compound	space group	system	functional	remark	result
AlH6Rb3	No. 14	300 K	ML-r2SCAN	-	kL (no isotope scattering) 1.46 W m-1 K-1
LiNb3O8	Cmcm	Cl on O's site, in the growth that favours it most	ML-r2SCAN with HSE06 band edges	further charges may be stable	defect formation energy E^f for a mid-gap Fermi level -0.20 eV
Ga19.8Si16.8O63.4 glass	-	-	ML-r2SCAN+rVV10	a learned potential made the glass	mass density 3.53 g/cc
breathing pyrochlore Cr4CuInSe8	-	-	ML-HSE06	-	electronic part of the relative permittivity (εel) 9.8
Cu7Li9Mg21Ni3	No. 187	-	ML-r2SCAN+rVV10	-	ωp 5.07 eV
Si22.2P6.8Ge3.2O67.8 glass	-	-	ML-r2SCAN with HSE06's shift	a learned potential made the glass; this method failed a lab check	estimated optical band gap Eg from the Tauc plot 6.34 eV
La33.8Y11.3O29.7N25.3 glass	-	-	ML-r2SCAN+rVV10	a learned potential made the glass	energy of formation -2.56 eV per atom
phosphorus-tellurium-sulfur glass (15 at.% P, 79 at.% Te and 6 at.% S)	-	-	ML-r2SCAN+rVV10	a learned potential made the glass	Young's modulus 19.7 GPa
interface of In0.9375Ga0.0625As with AlAs0.5Sb0.5, coherently strained to (001)-oriented InP	-	-	ML-HSE06 + spin-orbit coupling	this method failed a lab check	band offset VBM(In0.9375Ga0.0625As) − VBM(AlAs0.5Sb0.5) 0.16 eV
AuPS4	No. 2	cadmium-on-gold substitution (Cd_{Au})	ML-HSE06	further charges may be stable	ε(0/-1) − Ev 0.71 eV
B0.47C0.53:H glass (17 at.% H, density 2.262 g/cm³)	-	-	ML-r2SCAN+rVV10	a learned potential made the glass	Young's modulus 268 GPa
Ag2AsNaS3Se	No. 31	-	ML-r2SCAN	without LO-TO splitting	highest phonon wavenumber at q = 0 (without LO–TO splitting) 384 cm^-1